Surrogate-model predictions

surrogate HSE06 predicts that Be in place of one B atom next to substitutional Ga on the B sublattice in h-BN has a binding energy associated with Be_B(-1) + Ga_B(0) → Be_B–Ga_B(-1) of -0.05 eV.

ML-HSE06 gives a complex of Mg on the Al site and a N interstitial in wurtzite AlN a binding energy of the 0 complex of 1.02 eV.

ML-predicted HSE06 predicts that the Pt_Si-N_i complex in c-Si has a binding energy when E_F lies at mid-gap of 1.47 eV.

estimated HSE06 gives a complex of a hafnium atom occupying a gallium site and hafnium at a gallium site in zinc-blende GaAs in F-43m a binding energy for E_F pinned at the conduction band's bottom of -0.12 eV.